None of the values below was calculated or measured; each is a machine-learned estimate of what the named method would yield. Some random noise has been added.

Method: estimated r2SCAN; property: segregation energy (energy change on moving the dopant from inside the semiconductor to its most stable interface site); structure: an interstitial vanadium atom at the junction of amorphous SiO2 and Ge(001) (remark: an idealized interface; a learned potential made the glass); value: -2.9 eV.
Method: estimated r2SCAN; property: segregation energy (final minus initial energy as the dopant leaves the semiconductor interior for the best interface site); structure: an interstitial O atom at the alpha-FeSi2/Si(001) interface (remark: an idealized interface); value: -0.7 eV.
The film-substrate work of separation (including relaxation, with the impurity remaining on the surface where it is more stable) for Mo(110) bonded to β-gallia-type Ga2O3(100) with 11.4 atoms of Ti per square nanometre in between (remark: not checked against measurements), according to estimated r2SCAN, is about 2.9 J/m2.
The table lists the estimated r2SCAN best-site segregation energy (interface minus semiconductor interior) for one Ti atom in an interstitial position at an interface site in the Y5Ge3 (Mn5Si3 type)/Si(001) stack (remark: an idealized interface) as -0.9 eV.
As for the B interstitial directly beside an extra F atom between lattice sites in α-Al2O3, the neutral complex binding energy with estimated HSE06 comes out at 6.9 eV.
If estimated HSE06 is used for the Ag adatom with a single Si atom replacing Se as its nearest neighbour in monolayer MoSe2, the resulting pair binding strength (energy by which the neutral pair lies below its separate neutral constituents) is 2.6 eV.
Evaluating the relaxed separation work for Ir(111) on RuB2(110) (ruthenium diboride structure) with 0.45 ML of Cl where the two meet (remark: this method has passed no lab check, and failed one on pairs that react) with estimated r2SCAN+rVV10 gives 0.5 J/m².
Note that the estimated r2SCAN+rVV10 interfacial work of separation (both surfaces relaxed, impurity retained by the one that binds it more strongly) for the TiN(001)-on-B-ended CuAl2-type Ta2B(001) interface carrying H at 9.7 atoms per nm² (remark: this method has passed no lab check, and failed one on pairs that react) is about 1.74 J/m².
The binding energy (drop in energy from two distant neutral defects to one neutral pair) for the Al-on-In substitution next to Cl occupying one O site in bixbyite In2O3, according to estimated HSE06, is about 0.80 eV.
With exchange and correlation described by estimated r2SCAN+rVV10, the relaxed adhesion energy (work per area to split the interface, minimized over which surface keeps the impurity) for a layer of RuAl(110) on a substrate of Mo2C(111) (ζ-Fe2N structure) with 11.6 C atoms per square nanometre sandwiched between them (remark: this method has passed no lab check, and failed one on pairs that react) is 3.7 J/m².
What does estimated r2SCAN give for the interface segregation energy (lowest-energy interface site minus semiconductor bulk site) of substitutional As at the boundary between SiGe(001) and a film of amorphous Dy0.9Si0.1O1.55 (remark: an idealized interface; a learned potential made the glass)? about -0.6 eV.
The estimated HSE06 prediction for the neutral-pair binding energy (positive when the pair is more stable than its separate neutral parts) of ZrSiO4 (I41/amd) containing the V_Si defect and a single As atom replacing Zr as nearest neighbours is 5.5 eV.
Turning to CuZn(110) bonded to CuAl2-type Ni2B(101) with N at 0.62 monolayer coverage in between (remark: this method has passed no lab check, and failed one on pairs that react), the estimated r2SCAN+rVV10 relaxed work of separation (impurity left on the energetically preferred surface) amounts to about 1.8 J/m².
